Values estimated by a neural network for real and hypothetical materials.

ML-r2SCAN+rVV10 run on Rb2ThBr6 (Fm-3m, cubic) finished: hole effective mass mh* = 1.57 m₀
ML-r2SCAN+rVV10 run on Cs4Na3Hf4AgTe12 (Cc, monoclinic) finished: hole effective mass mh* = 1.15 m₀